Every entry in this file is a machine-learned estimate of what the listed functional would return, not a calculated or measured result. Some random noise has been added.

Here the dopant segregation energy for the C_Si substitutional defect in the interfacial region of IrO2/Si(110) (remark: an idealized interface) is given by ML-predicted r2SCAN as -1.08 eV.
As for the PtGe2 (CaCl2 type)/Si(001) interface with an extra Cl atom between lattice sites (remark: an idealized interface), the bulk-to-interface transfer energy (dopant energy at the best interface site minus that in the semiconductor) with ML-predicted r2SCAN comes out at about -3.9 eV.
Evaluating the segregation energy (best interface site versus semiconductor bulk, negative values favour pile-up) for interstitial Mo at the interface of Si(001) with an overlayer of Na (remark: an idealized interface) with ML-predicted r2SCAN gives about -1.1 eV.
For a single Au interstitial in the interfacial region of Pd3Pb/SiGe(001) (remark: an idealized interface), the dopant segregation energy (positive if the dopant prefers the semiconductor interior to every interface site) expected from ML-predicted r2SCAN is about -2.6 eV.
The ML-predicted r2SCAN value of the dopant segregation energy (best interface site relative to the semiconductor interior, negative if the interface is preferred) for the Zr2Ag/Si(001) interface with the Ru interstitial (remark: an idealized interface) is about -2.7 eV.
In this work, the segregation energy (minimum dopant energy over interface sites minus its energy within the semiconductor) for an interface between Ir and Ge(001) containing the B interstitial (remark: an idealized interface) at the ML-predicted r2SCAN level is about -2.9 eV.
The ML-predicted r2SCAN value of the minimum segregation energy (interface minus semiconductor interior, at the most favourable site) for a single Te atom replacing Si at the buried interface of VGe2-covered SiGe(001) (remark: an idealized interface) is about -1.87 eV.
[ML-predicted r2SCAN] The bulk-to-interface transfer energy (dopant energy at the best interface site minus that in the semiconductor) for Sn on the Ge sublattice at the plane of contact between Ta (bcc) and Ge(001) (remark: an idealized interface) is -0.2 eV.
The entry for interstitial Ta at the junction of PdSn4 and Si(110) (remark: an idealized interface) records the ML-predicted r2SCAN interface segregation energy (lowest-energy interface site minus semiconductor bulk site) as -1.86 eV.
